CoO5PSb in P21/c was studied in ML-r2SCAN+U (remark: without LO-TO splitting), where its highest optical phonon frequency at Γ equals 1151 cm^-1.
Be2SnSiSb4 in I-4 was studied in ML-DFT-r2SCAN (remark: without LO-TO splitting), where its highest optical phonon frequency at Γ equals 506 cm^-1.